OsSb2(010) (Pnnm) with a NbIr(100) (P4/mmm) overlayer
functional: ML-r²SCAN+rVV10
remark: this method failed a lab check
interfacial work of separation: 3.1 J/m^2